Surrogate-model predictions for known or invented materials.

- MgRbBr3 [P6_3/mmc]: ML-r2SCAN+rVV10 and r2SCAN electron Fröhlich parameter αe 3.29
- K2BSO4F3 [Pc]: ML-r2SCAN electron Fröhlich parameter αe 4.7